Values estimated by a neural network for possibly hypothetical materials.

| Crystal | Symmetry | Case | Functional | Remark | Result |
|---|---|---|---|---|---|
| (110)-oriented sodium plumbite surface | C2/c, No. 15 | from the bulk band edges | ML-HSE06 | - | ionization potential 4.33 eV |
| CaHf$_5$N$_6$ | C2/m, No. 12 | $\mathrm{V_{N}}^{×}$, N-rich | ML-r2SCAN | - | E$_{form}$ 3.99 eV |
| Ag$_3$Hg$_2$In | P2/c, No. 13 | - | ML-r2SCAN | without LO-TO splitting | maximum zone-center phonon frequency (no LO-TO splitting) 145 cm⁻¹ |
| Mg$_8$Se$_7$S | F$\bar{4}$3m, No. 216 | - | ML-r2SCAN | - | conduction-band effective mass 0.235 m₀ |
| BaO | Fm-3m | K on Ba's site | ML-r2SCAN with HSE06 band edges | further charges may be stable | ε(0/-) − E$_v$ 0.33 eV |
| TiS$_2$–single-layer BiOCl interface | - | - | ML-r2SCAN+rVV10 | - | work of separation without relaxation 0.22 J/m² |
| ZnZrN$_2$ | P6$_4$22, No. 181 | $\mathrm{Cr_{Zn}}$ | ML-r2SCAN with HSE06 band edges | further charges may be stable | ε(0/-) − E$_v$ 2.29 eV |
| LaAg$_2$Si$_2$ | I4/mmm, No. 139 | - | ML-r2SCAN | - | ρ(300 K) 13.7 μΩ·cm |